| Crystal | Space group | System | Theory | Remark | Result |
|---|---|---|---|---|---|
| film of ScAl3(100) on t-HfO2(100) | - | - | ML-r2SCAN+rVV10 with HSE06 band edges | this method failed a lab check | n-type barrier height 1.58 eV |
| monoclinic Ag4Ga4TeO32Se7 | Cm | - | ML-r²SCAN | - | ion-clamped dielectric constant (r²SCAN) 3.44 |
| Sr3PbSe4 | Pmmm | Fe on Pb's site | ML-HSE06 | further charges may be stable | trap level Et − Ev (0/1+) 0.39 eV |
| monoclinic VNbO5(001) | C2/c | - | ML-r²SCAN | - | ionization energy 8.42 eV |
| Ta2CTe2 | R-3m | (10-17) surface | ML-r²SCAN | - | WF 4.61 eV |
| rhombohedral ordered Ba0.5Ca0.5Se(01-12) | R-3m | from the bulk band edges | ML-r2SCAN+rVV10 | - | ionization energy 4.55 eV |
| rhombohedral Ga4RhLaGe2(0001) | R-3m | - | ML-r²SCAN | - | WF 3.28 eV |
| V5Si3/ZnTe(001) contact | - | - | ML-r2SCAN with HSE06 band edges | this method failed a lab check | n-type barrier height 1.37 eV |
| ScTiGe3 | P63/mmc | - | ML-r²SCAN | without LO-TO splitting | highest phonon wavenumber at q = 0 (without LO–TO splitting) 315 1/cm |
| NbTaSi | Fmmm | (131) surface | ML-r²SCAN | - | surface energy γ 2.62 J m⁻² |
| orthorhombic In32AuAs7P24 | Cmm2 | - | ML-r2SCAN+rVV10 | - | shear modulus 29.1 GPa |
| AlSb/In0.375Al0.625As0.875Sb0.125 heterojunction, pseudomorphic on InAs(001) | - | - | ML-HSE06 with spin–orbit coupling | this method failed a lab check | valence-band edge of AlSb above that of In0.375Al0.625As0.875Sb0.125 0.25 eV |
| orthorhombic Pt3NiV2 | Cmmm | - | ML-r²SCAN | - | estimated bandgap energy 0.00 eV |
| monolayer SnSe on a ZrSiSe electrode | - | - | ML-r2SCAN+rVV10 | - | unrelaxed work of separation W_sep 0.38 J m⁻² |
| tantalum gallium yttrium oxide glass (Ga/(Ta+Ga+Y) = 0.14, Y/(Ta+Ga+Y) = 0.04) | - | - | ML-r2SCAN with HSE06's shift | a learned potential made the glass; this method failed a lab check | estimated band gap energy by the Tauc method 4.73 eV |
| monolayer ZrS3 on an Ag(110) electrode | - | - | ML-r2SCAN+rVV10 | - | unrelaxed work of separation W_sep 0.76 J m⁻² |